orthorhombic Ag6AuCo5 (Cmmm) by ML-r²SCAN → predicted energy band gap 0.00 eV
SrHf0.5Sn0.5O3/SrTiO3 heterojunction (substrate: LaAl0.75Ga0.25O3(001)) by an ML model of a dielectric-dependent hybrid with spin–orbit coupling (remark: this method failed a lab check) → CBO (SrTiO3 − SrHf0.5Sn0.5O3) -2.54 eV
AgNbO3/Sr0.5Ca0.5TiO3 heterojunction (substrate: BiAl0.25Sc0.75O3(001)) by an ML model of a dielectric-dependent hybrid with spin–orbit coupling (remark: this method failed a lab check) → VBO (AgNbO3 − Sr0.5Ca0.5TiO3) 0.69 eV
cubic GaN(110)/cubic GaAs(110) heterojunction by ML-r²SCAN+rVV10 with HSE06 band edges → VBO (GaN − GaAs) -1.75 eV
Gd2Zn2O5 (Pbcn), (211) surface by ML-r²SCAN → valence band maximum below the vacuum level 5.29 eV
rhombohedral SnZr2PbSe6 (R-3), temperature: 300 by ML-r²SCAN+rVV10 → Tr(κ_L)/3 of the isotopically pure material at 300 K (BTE, r2SCAN functional) 0.92 W/mK
InAl2P3 (Cc), interstitial H by an ML model of the study of a defect (r²SCAN, against HSE06's band edges) (remark: further charges may be stable) → defect formation enthalpy at mid-gap E_F under the growth conditions most favourable to the defect 1.91 eV
orthorhombic Ta2ScCN2 (Cmmm) by ML-r²SCAN → plasma frequency 6.46 eV